Machine-learning estimates, not calculations

alpha-quartz SiO2 (P3221), Al on Si's site next to Be on Si's site
functional: surrogate HSE06
binding energy (positive if they attract) (Al_Si(0) + Be_Si(0) → Al_Si–Be_Si(0)): 1.42 eV

Si (silicon), H_i–Se_Si complex
functional: estimated HSE06
binding energy (positive if they attract) (Fermi level at the conduction band's bottom): 1.18 eV

corundum (alumina), Be_i–Be_Al complex
functional: estimated HSE06
binding energy (positive if they attract) (Be_Al(+1) + Be_i(+2) → Be_Al–Be_i(+3)): 0.05 eV

monoclinic hafnium oxide, Y_Hf–Re_Hf complex
functional: surrogate HSE06
binding energy (positive if they attract) (between neutral defects): 3.57 eV

monoclinic gallium oxide, Y_Ga–Mg_Ga complex
functional: surrogate HSE06
remark: shallow levels aren't counted
transition level above valence band (+1/0): 0.53 eV

c-boron nitride, Vac_B–Ba_B complex
functional: ML-estimated HSE06
binding energy (positive if they attract) (Ba_B(-1) + v_B(0) → Ba_B–v_B(-1)): 3.67 eV

monoclinic zirconia (No. 14), K_i–Sb_Zr complex
functional: ML-estimated HSE06
remark: shallow levels aren't counted
transition level below conduction band (+2/0): 1.87 eV